Surrogate-model predictions

Na2PtO2 (010) [Immm] on AgInO2 (01-12) [R-3m] by estimated r2SCAN+rVV10 → interfacial work of separation 0.99 J/m²
Ir3Ge7 (100) [Im-3m] on CoSi (100) [P213] by estimated r2SCAN+rVV10 → interfacial work of separation 2.55 J/m²
Pm-3m HfRu(100) on Pm-3m ZrRh3(100) by estimated r2SCAN+rVV10 → interfacial work of separation 5.73 J/m²
SrHfO3 (010) [Pnma] on LaOBr (001) [P4/nmm] by estimated r2SCAN+rVV10 → interfacial work of separation 0.55 J/m²
SrNiF6 (11-20) [R-3m] on SrCuAs (10-12) [P63/mmc] by estimated r2SCAN+rVV10 → interfacial work of separation 2.75 J/m²
Ca2SiO4 (100) [Pnma] on CuAlO2 (01-12) [R-3m] by estimated r2SCAN+rVV10 → interfacial work of separation 0.72 J/m²
Fm-3m Pt(100) on P63/mmc Os(10-11) by estimated r2SCAN+rVV10 → interfacial work of separation 5.63 J/m²
TaRu (101) [P4/mmm] on FePt (001) [P4/mmm] by estimated r2SCAN+rVV10 → interfacial work of separation 5.15 J/m²
Rh (111) [Fm-3m] on WSe2 (0001) [P63/mmc] by estimated r2SCAN+rVV10 (remark: this method failed a lab check: work of separation) → interfacial work of separation 1.26 J/m²
ZrGeTe4 (010) [Cmc21] on KCl (110) [Fm-3m] by estimated r2SCAN+rVV10 → interfacial work of separation 0.18 J/m²
Ag (110) [Fm-3m] on Ta2Se (001) [P4/nmm] by estimated r2SCAN+rVV10 → interfacial work of separation 0.88 J/m²
RhF3 (01-12) [R-3c] on SrCaSi (001) [Pnma] by estimated r2SCAN+rVV10 → interfacial work of separation 3.24 J/m²